Compound  Space group  System  Functional  Remark  (+1/0) level relative to the valence band maximum [eV]
H4 La1 Np3 S2 Te2  P-1  gold-for-tellurium substitution  ML-HSE  further charges may be stable  0.56
In6TeO12  R-3  B at the In position (B_{In})  ML-HSE  further charges may be stable  1.09
InAgO2  R-3m  Cl at the O position (Cl_{O})  ML-r2SCAN with HSE06 band edges  further charges may be stable  1.52
HfTl2Se3  P21/m  F at the Se position (F_{Se})  ML-r2SCAN+rVV10 with HSE06 band edges  further charges may be stable  0.95
AlInCu2Te4  I-4  Si at the Al position (Si_{Al})  ML-r2SCAN+rVV10 with HSE06 band edges  further charges may be stable  1.16
ZnHg2S3  Imm2  S on Hg's site  ML-r2SCAN+rVV10 with HSE06 band edges  further charges may be stable  0.54
PtSi3As2  P1  H at an interstitial site (H_{i})  ML-r2SCAN with HSE06 band edges  further charges may be stable  0.69
TiSnO3  P21/m  Li on O's site  ML-HSE  further charges may be stable  2.01
In2SnO5  Cmcm  Mn on Sn's site  ML-r2SCAN with HSE06 band edges  further charges may be stable  1.08
Al2Sr3N4  C2/c  Sn at the N position (Sn_{N})  ML-r2SCAN with HSE06 band edges  further charges may be stable  1.25
Ga2TeF4  P21/c  Si at the Ga position (Si_{Ga})  ML-HSE  further charges may be stable  2.32
ScAgCaS3  P21/m  La at the Ca position (La_{Ca})  ML-HSE  further charges may be stable  1.49
K3OBr  Pm-3m  missing O atom (V_{O})  ML-HSE  further charges may be stable  2.09
ZnBa2Sb2  Ibam  Al at the Zn position (Al_{Zn})  ML-HSE  further charges may be stable  0.78
BaBr2  Pnma  Te at the Br position (Te_{Br})  ML-r2SCAN with HSE06 band edges  further charges may be stable  1.69
GeSi3O8  P3221  F at the O position (F_{O})  ML-HSE  further charges may be stable  4.15
AgLaTeSe  P21/c  Se-on-La antisite defect (Se_{La})  ML-DD-RSH-CAM  further charges may be stable  0.23
LaTaO4  Cmmm  Zr at the La position (Zr_{La})  ML-DD-RSH-CAM  further charges may be stable  5.33
ZnCs3H5  I4/mcm  Al at the Zn position (Al_{Zn})  ML-r2SCAN with HSE06 band edges  further charges may be stable  3.09
RhMnCaF  P4/nmm  Rh-on-F antisite defect (Rh_{F})  ML-r2SCAN with HSE06 band edges  further charges may be stable  0.24
chalcopyrite GaLiSe2  -  interstitial Li (Li_{i})  ML-r2SCAN+rVV10 with HSE06 band edges  further charges may be stable  3.01
CaBa2Te3  P-3m1  Cr at the Te position (Cr_{Te})  ML-HSE  further charges may be stable  0.93
NbULiO6  P21/c  missing O atom (V_{O})  ML-DD-RSH-CAM  further charges may be stable  4.49
TlGd7O12  P-1  C at the O position (C_{O})  ML-HSE  further charges may be stable  2.62
WZn2O4  C2/c  Al at the Zn position (Al_{Zn})  ML-r2SCAN with HSE06 band edges  further charges may be stable  1.15
IrTb7O7F10  C2/m  missing O atom (V_{O})  ML-HSE  further charges may be stable; 4f levels left out  1.77
Hf2Al2Ca2O9  Pbcn  Co at the Ca position (Co_{Ca})  ML-DD-RSH-CAM  further charges may be stable  2.84
Mg2GaSbO6  R3  Mg vacancy  ML-HSE  further charges may be stable  1.23
GaBiCaB2O7  Cmm2  La at the Ga position (La_{Ga})  ML-r2SCAN with HSE06 band edges  further charges may be stable  0.92
BaCO3  Pnma  Cl at the O position (Cl_{O})  ML-HSE  further charges may be stable  3.31
Ac2NBr3  Ibam  P at the N position (P_{N})  ML-HSE  further charges may be stable  1.24
Hf3TiO8  P-1  Ta on Ti's site  ML-HSE  further charges may be stable  3.80